Estimates for ideal, clean interfaces

Crystal	Functional	Remark	Work of separation [J m⁻²]
Mo2N(101) grown on Ir(110)	ML-r2SCAN+rVV10	-	6
tetragonal MoO2(001) grown on Fe(111)	ML-r2SCAN+rVV10	-	2.6
P42/mnm TaO2(101) on F-43m ZnSe(110)	ML-r2SCAN+rVV10	this method failed a lab check: work of separation	0.7
Cu3Au(100) grown on CuGaS2(101)	ML-r2SCAN+rVV10	this method failed a lab check: work of separation	1.7
Sr2Si(100) grown on SrCaSi(100)	ML-r2SCAN+rVV10	-	1.5
Ta2N(0001) grown on CaTe(100)	ML-r2SCAN+rVV10	this method failed a lab check: work of separation	1.6
PaAs(100) grown on PdCoO2(01-12)	ML-r2SCAN+rVV10	-	2.7
I4/mcm Ir3Si(110) on C2/m As2Te3(100)	ML-r2SCAN+rVV10	this method failed a lab check: work of separation	2.9
Cu(110) grown on CaAgAs(10-10)	ML-r2SCAN+rVV10	this method failed a lab check: work of separation	2.3
ScAl3(100) grown on Al4C3(0001)	ML-r2SCAN+rVV10	this method failed a lab check: work of separation	1.2
KLaO2(0001) grown on GdNbO4(22-1)	ML-r2SCAN+rVV10	-	0.5
Pm-3n Mo3Ge(100) on Pnma GeS(100)	ML-r2SCAN+rVV10	this method failed a lab check: work of separation	2.3
TiSi2(010) (Fddd) grown on Mg2PN3(100)	ML-r2SCAN+rVV10	this method failed a lab check: work of separation	1.2
Hf5Si3(10-10) grown on HfSi2(021)	ML-r2SCAN+rVV10	-	3.4
Al4C3(0001) grown on BAs(111)B	ML-r2SCAN+rVV10	-	1.9
HgIn(11-20) grown on LaSeF(10-12)	ML-r2SCAN+rVV10	this method failed a lab check: work of separation	0.8
Mo3Ga(110) grown on YAg(110)	ML-r2SCAN+rVV10	-	3.2
YAlO3(100)–Y(0001) interface	ML-r2SCAN+rVV10	this method failed a lab check: a work of adhesion's change between two substrates	2
NiSi2(110) grown on Dy2O3(110)	ML-r2SCAN+rVV10	this method failed a lab check: work of separation	1.4
I-4 Ti3Ge(110) on Fm-3m Co2FeGa(111)	ML-r2SCAN+rVV10	-	4.3
Mo(110) grown on Cu3Al(100)	ML-r2SCAN+rVV10	-	4.1
C2/m TaAs2(20-1) on Fm-3m RbBr(100)	ML-r2SCAN+rVV10	this method failed a lab check: work of separation	0.3
SrMg(100) grown on ScAl3(111)	ML-r2SCAN+rVV10	-	1.6
WC(10-10) grown on HgF2(111)	ML-r2SCAN+rVV10	this method failed a lab check: work of separation	1.3
ZrMo2(110) grown on Nb(110)	ML-r2SCAN+rVV10	-	4.4
Ni3S2(01-12) grown on HfIr3(110)	ML-r2SCAN+rVV10	-	4.6
P6/mmm LaCu2(10-11) on Cmcm NiB(110)	ML-r2SCAN+rVV10	-	3.5
P63/mcm Sc5Ge3(10-10) on Fm-3m Co(110)	ML-r2SCAN+rVV10	-	3.6
I4/mcm Mo5Si3(100) on Fm-3m TaC(100)	ML-r2SCAN+rVV10	-	3.2
BaAg2(011) grown on As2Te3(001)	ML-r2SCAN+rVV10	this method failed a lab check: work of separation	1.1
C2/m CoGe(110) on Pnnm RuSb2(010)	ML-r2SCAN+rVV10	this method failed a lab check: work of separation	2.5
HgCdO2(100) grown on YVO4(100)	ML-r2SCAN+rVV10	-	1.1